Ni9GaSb2 (Pcca) / ML-DFT (r2SCAN) / ωp: 2.42 eV